CdSb2Sr2 (I4mm, #107) was studied in ML-r2SCAN and r2SCAN+rVV10, where its electronic permittivity equals 10.7. Be3Mn2O9Sn (P-3m1, #164) was studied in ML-r2SCAN+U and HSE06, where its electronic permittivity equals 5.19. CsCu3S2 (P-3m1) was studied in ML-HSE06 hybrid DFT, where its electronic permittivity equals 4.39. Within ML-HSE06 hybrid DFT, F6Mn2Ni (P-1, #2) is found to have an electronic permittivity of 2.40. Ge9K4O20 (I4mm, #107) was studied in ML-HSE06 hybrid DFT, where its electronic permittivity equals 2.73. HfO6Sr4 (R-3c, #167) was studied in ML-r2SCAN meta-GGA, where its electronic permittivity by r2SCAN equals 3.72. Within ML-HSE06 hybrid DFT, BaSn3Br2F6 (P3112) is found to have an electronic permittivity of 3.48. Ba8Co7RhF40 (P312) was studied in ML-HSE06 hybrid DFT, where its electronic permittivity equals 2.42. Within ML-HSE06 hybrid DFT, MgSO4·2H2O (C2/c, #15) is found to have an electronic permittivity of 2.28. Within ML-HSE06 hybrid DFT, Ag3Cu6Ga4P3S12Se6 (Pmn2_1, #31) is found to have an electronic permittivity of 6.65. Within ML-r2SCAN meta-GGA, CrGa2O6 (P2/c, #13) is found to have an electronic permittivity by r2SCAN of 6.92. N2O2Si5 (P2_1, #4) was studied in ML-r2SCAN meta-GGA, where its electronic permittivity by r2SCAN equals 5.49. Within ML-HSE06, on the structure from r2SCAN+U, Rb2Co2NiS2O11 (Cmcm) is found to have an electronic permittivity in HSE06 of 2.93. Within ML-r2SCAN meta-GGA, SrWO4 (I41/a) is found to have an electronic permittivity by r2SCAN of 3.34. CuPSe4 (C2/c, #15) was studied in ML-r2SCAN meta-GGA, where its electronic permittivity by r2SCAN equals 8.1. Within ML-r2SCAN+U and HSE06, FrNOSi (Cmce, #64) is found to have an electronic permittivity of 3.29. Within ML-r2SCAN meta-GGA, Li2O16Sc2SeW3 (P2, #3) is found to have an electronic permittivity by r2SCAN of 4.44. Within ML-HSE06 hybrid DFT, N4Nb4O12PtZr3 (Cm, #8) is found to have an electronic permittivity of 6.03. YInTeO6 (P-31c) was studied in ML-HSE06 hybrid DFT, where its electronic permittivity equals 3.57. AgLaSe2 (Cc, #9) was studied in ML-HSE06 hybrid DFT, where its electronic permittivity equals 7.46. CaIn2O4 (Pnma) was studied in ML-r2SCAN meta-GGA, where its electronic permittivity equals 4.18. Within ML-r2SCAN meta-GGA, CaY2S4 (Cmmm) is found to have an electronic permittivity by r2SCAN of 5.21. Within ML-HSE06 hybrid DFT, Cl6CoMg2 (P-31m, #162) is found to have an electronic permittivity of 2.95. Ca3O6Tl2 (Pbam, #55) was studied in ML-HSE06 hybrid DFT, where its electronic permittivity equals 4.41.